Note: every value here is a machine-learned estimate of the named method's result; none was calculated or measured. Some random noise has been added.

The relaxed separation work (lower of the values for leaving the impurity on the film or on the substrate) obtained with surrogate r2SCAN for a film of W(110) on MgO(001) (rock salt structure) with Cl at a coverage of 1 ML at the interface (remark: not checked against measurements) is about 0.56 J/m2.
Applied to rock salt-type NaCl(110) covered first with 0.58 ML of H and then with Fe(110) (remark: not checked against measurements), surrogate r2SCAN gives the interfacial work of separation as about 0.2 J/m2.
Modelling NiSi(011) (MnP structure) covered first with S impurities at 8.3e14 cm⁻² and then with Bi(0001) (remark: not checked against measurements) with surrogate r2SCAN, one finds that the work of separation (relaxed, with the impurity staying on whichever surface gives the lower energy) is about 0.3 J/m2.
The surrogate r2SCAN+rVV10 value of the relaxed work of adhesion for the AgMg(110)-on-Mg-ended aluminium diboride-type MgB2(0001) interface carrying B impurities at 1.3e15 cm⁻² (remark: this method has passed no lab check, and failed one on pairs that react) is about 1.5 J/m².
For Mo(110) on CrB-type NbB(111) with a sheet density of 8.7e14 H atoms per cm² where the two meet (remark: not checked against measurements), we find the surrogate r2SCAN relaxed work of separation (cost per unit area of detaching the film, with the impurity on the more favourable face) to be 3.04 J/m².
System: a layer of Cu(111) on a substrate of X1 oxyorthosilicate-type La2SiO5(100) with 12.4 B atoms per square nanometre sandwiched between them (remark: this method failed a lab check: a work of adhesion's change between two substrates); functional: surrogate r2SCAN+rVV10; relaxed work of adhesion: 1.3 J/m2.
Entry for a film of Rh(111) on rock salt-type TiN(001) with 0.20 ML of Zr at the interface (remark: not checked against measurements): surrogate r2SCAN relaxed separation work (lower of the values for leaving the impurity on the film or on the substrate) = 1.9 J/m2.
Surrogate r2SCAN+rVV10 predicts the relaxed separation work (lower of the values for leaving the impurity on the film or on the substrate) for Sn(100) on WB(110) (α-MoB structure) with H impurities at 1.1e15 cm⁻² where the two meet (remark: this method has passed no lab check, and failed one on pairs that react) to be 0.71 J/m2.
[surrogate r2SCAN] The relaxed separation work (lower of the values for leaving the impurity on the film or on the substrate) for Cr(110) in contact with TiO2(100) (rutile structure) across an interface containing C at 6.2 atoms per nm² (remark: not checked against measurements) is about 1.5 J/m².
Checked the surrogate r2SCAN+rVV10 work of separation for Ti(0001) in contact with Ga-ended 211 MAX-type Ti2GaC(0001) across an interface containing P at 5.3 atoms per nm² (remark: this method has passed no lab check, and failed one on pairs that react) and got 2.63 J/m².
Checked the surrogate r2SCAN+rVV10 work of adhesion (energy per area to part the interface into relaxed surfaces, leaving the impurity where the energy is lower) for an interface holding Cl at a dose of 4.5e14 cm^-2 between NiAl(110) and antifluorite-type Li2O(110) (remark: this method failed a lab check: a work of adhesion's change between two substrates) and got about 0.7 J/m2.
For a system consisting of the K(110)/Co2Si-type Ni2Si(100) interface after the addition of 0.67 ML of F (remark: not checked against measurements), the surrogate r2SCAN film-substrate work of separation (including relaxation, with the impurity remaining on the surface where it is more stable) is 1.0 J/m2.
